A fitted model's guesses for real and hypothetical materials (not simulated directly).

Formula & Symmetry & Method & Remark & Result \\
\hline
amorphous Hf62Ge38 oxide & - & ML-r2SCAN meta-GGA & a learned potential made the glass & static dielectric constant 13.9 \\
Am3LiK4O12 & #42 & ML-r2SCAN meta-GGA & - & formation energy -2.14 eV/atom \\